Q: What does ML-r2SCAN give for Mn3Al (Immm)?
A: The reflectivity for light of wavelength 650 nm is 52.7 %.

Task: estimate the ML-r2SCAN result for Ti10Al11Ni6 (Fmm2).
Answer: elastic stiffness constant C33 226 GPa

Task: estimate the ML-r2SCAN+rVV10 result for Rb2CeCl8 (C2/m).
Answer: c-axis hole mass mh,c 3.8 m0

Q: What does ML-r2SCAN give for YMgIrGe2 (P-3m1)?
A: The D(EF) is 0.330 per eV per atom.